Rough figures, taken from calculations and perturbed at random

[approximate HSE06] Hf0.5Zr0.5O2 in hafnia's polar orthorhombic form, with Hf and Zr in alternate (001) planes, single O interstitial with the O interstitial as its nearest neighbour (remark: O_i–O_i(-4) may not be converged): (0/-4) level measured from the valence band maximum = 2.31 eV
[approximate HSE06] β-Ga2O3, Al_Ga-N_O complex: charge-conserving binding energy for Al_Ga(0) + N_O(0) → Al_Ga–N_O(0) = -0.06 eV
[approximate HSE06] monoclinic ZrO2 in P21/c, nearest-neighbour configuration of substitutional Ge on the Zr site and one Si atom in place of a host Zr atom: energy of the 0/-2 transition above the valence band top = 3.7 eV
[approximate HSE06] diamond-cubic Ge, P on Ge's site next to Sn on Ge's site: charge-neutral pair binding energy = 0.04 eV